Approximate values: calculated results with some random noise added.

With approximate r2SCAN+rVV10 with HSE06 band edges, the Ec(AlInN2) - Ec(HfZrO4) for orthorhombic AlInN2 (110) [wurtzite (10-10)] grown on triclinic HfZrO4 (101) [baddeleyite (-101)] is -2.09 eV.
For reference, the approximate HSE06 binding energy Eb (neutral defects, energy cost of separating the pair) for the silicon–silicon complex (Si_Hf–Si_Hf) in orthorhombic hafnia (#29) is about 0.86 eV.
The approximate HSE06 number for the band offset shift (Si0.75Ge0.25 − Si) of Pb_Ge or Pb_Si at the Si0.75Ge0.25/Si(110) interface (incorporated dose: 1.19x10^14 at/cm2) (remark: the alloy is an ordered stand-in) is about 0.0 eV.
Evaluating the binding energy Eb (Mg_In[-1] + P_In[+1] ⇌ (Mg_In–P_In)[0], energy cost of separating the pair) for the magnesium–phosphorus complex (Mg_In–P_In) in ZB indium(III) phosphide with approximate r2SCAN gives about 0.87 eV.
[approximate r2SCAN+rVV10] The W_sep for cubic Mg3NF3 (100) deposited on orthorhombic Sr2Nb2O7 (010) is 1.28 J/m2.
Approximate r2SCAN+rVV10 with HSE06 band edges ΦBp for P63/mmc Ti2GaN(0001) on P63mc CdSe(0001)A (remark: this method failed a lab check: a barrier's change between two metals on one substrate): 1.39 eV.
Next is substitutional Zn on Ge or Si sites at the Si/Si0.75Ge0.25(001) heterointerface (incorporated dose: 1.66x10^14 at/cm2) (remark: the alloy is an ordered stand-in), where approximate r2SCAN puts the energy of segregation from the silicon interior to the interface at about -0.2 eV.
